Estimates, from a fitted model

Columns: ML-estimated Young's modulus [GPa]; ML-estimated melting point [K]
Sr3Ag3ErAl2 is 50, 1021
CaSrAuN is 74, 1351
C₃FSi₂V₂ is 275, 2065
Ti₀.₅V₀.₅ZrCN is 411, 2804
Cu₄Si₅Pt is 166, 1127
Zr₁.₆₆AlNb₀.₃₄C is 243, 2300
BaNiC2 is 77, 1478
Al₃Ni₁.₉Ir₀.₁ is 234, 1632
Er₀.₆₆₇Yb₀.₆₄₇Al₀.₀₂Lu₀.₆₆₇Si₂O₇ is 194, 2182
Ta₄PdGe₃ is 227, 1970
Cu₃Zr₂C₃N₂ is 184, 1623
Eu₀.₇Sr₀.₃S is 85, 2095
Ta₃.₇₅Ti₄.₂₅O₀.₀₂ is 87, 1963
Mn₄S₇ is 89, 1215
Dy2GdLa4NbO13 is 174, 2325
Dy3Nb0.66Ta0.34O7 is 200, 2342